Estimates for ideal, clean interfaces

| Formula | Method | Remark | Work of separation [J/m^2] |
|---|---|---|---|
| FeNi3(100) [Pm-3m] deposited on MgAl2O4(100) [Fd-3m] | ML-r2SCAN+rVV10 | this method failed a lab check: work of separation | 1.99 |
| CoSi2(110) [Fm-3m] deposited on Ni3P(110) [I-4] | ML-r2SCAN+rVV10 | - | 3.11 |
| P63/mmc Mg(0001) on P63/mmc Pr(0001) | ML-r2SCAN+rVV10 | - | 1.55 |
| YH2(110) [Fm-3m] deposited on LaGa2(10-11) [P6/mmm] | ML-r2SCAN+rVV10 | - | 1.44 |